Estimated by a model fitted to DFT

formula & space group & system & theory & result \\
\hline
ferroelectric orthorhombic hafnia & - & (Li(i)–F(O)) defect complex & ML-estimated DFT-HSE06 & binding energy (positive means attraction) for F(O)⁻ + Li(i)²⁻ → (F(O)-Li(i))³⁻ 0.93 eV \\
alpha-Al2O3 & R-3c & Si on Al's site next to interstitial Li & ML-DFT-HSE06 & binding energy (positive means attraction) for Si(Al)⁻ + Li(i)⁺ → (Si(Al)-Li(i))⁰ 1.47 eV \\